WTlBr6 in C2/c, monoclinic | ML-r²SCAN+U+rVV10 shifted to the HSE06 gap | estimated onset above band gap 0.149 eV
Ca10ScTi8TaSi10O50 in P-1 | ML-r²SCAN shifted to the HSE06 gap | estimated onset above band gap 0.145 eV
Hf2O2H2SeCl4 in Cmc21, orthorhombic | ML-r²SCAN shifted to the HSE06 gap | estimated onset above band gap 0.189 eV
ZnRb2S2 in Ibam, orthorhombic | ML-r²SCAN+rVV10 shifted to the HSE06 gap | estimated onset above band gap 0.154 eV
Cr2Sr6Ba3Ge4O24 in C2, monoclinic | ML-r²SCAN+U shifted to the HSE06 gap | estimated onset above band gap 0.070 eV
In5RbSe8 in P-42m, tetragonal | ML-r²SCAN+rVV10 shifted to the HSE06 gap | estimated onset above band gap 0.140 eV
BiSrBaSbO6 in F-43m, cubic | ML-r²SCAN shifted to the HSE06 gap | estimated onset above band gap 1.218 eV
Ga3LiRb2F12 in R-3m, rhombohedral | ML-r²SCAN shifted to the HSE06 gap | estimated onset above band gap 0.188 eV
K3Na9Ge4Ru8O36 in P2, monoclinic | ML-r²SCAN+U shifted to the HSE06 gap | estimated onset above band gap 0.079 eV
Sb4B6O15 in C2/c, monoclinic | ML-r²SCAN shifted to the HSE06 gap | estimated onset above band gap 0.149 eV
LaLuN2 in R-3m, rhombohedral | ML-r²SCAN shifted to the HSE06 gap | estimated onset above band gap 0.247 eV
C12H9NO3S2 in P-1, triclinic | ML-r²SCAN+rVV10 shifted to the HSE06 gap | estimated onset above band gap 0.056 eV
Nb7BiO19 in P6322, hexagonal | ML-r²SCAN shifted to the HSE06 gap | estimated onset above band gap 0.128 eV
Be4HgI10 in C2/m, monoclinic | ML-r²SCAN shifted to the HSE06 gap | estimated onset above band gap 0.141 eV
SnNa2P2 in Pmmm, orthorhombic | ML-r²SCAN+rVV10 shifted to the HSE06 gap | estimated onset above band gap 0.328 eV
C3H16F7N in P63 | ML-r²SCAN+rVV10 shifted to the HSE06 gap | estimated onset above band gap 0.234 eV
Th2NaRb3S6 in C2/m, monoclinic | ML-r²SCAN+rVV10 shifted to the HSE06 gap | estimated onset above band gap 0.176 eV
LaCo2Ta2Sb in I-42d, tetragonal | ML-r²SCAN shifted to the HSE06 gap | estimated onset above band gap 0.261 eV
Ga4AlLa3N8 in Pna21, orthorhombic | ML-r²SCAN shifted to the HSE06 gap | estimated onset above band gap 0.266 eV
Sn2O(SeO4) in C2/m | ML-r²SCAN shifted to the HSE06 gap | estimated onset above band gap 0.313 eV
B8H14Cl2N10 in P-1, triclinic | ML-r²SCAN+rVV10 shifted to the HSE06 gap | estimated onset above band gap 0.168 eV
K3Rb3Co2O6 in Pccn | ML-r²SCAN+U shifted to the HSE06 gap | estimated onset above band gap 0.019 eV
ReCsF6 in R-3, rhombohedral | ML-r²SCAN shifted to the HSE06 gap | estimated onset above band gap 0.122 eV
CdLi2SiSe4 in I-42m, tetragonal | ML-r²SCAN shifted to the HSE06 gap | estimated onset above band gap 0.115 eV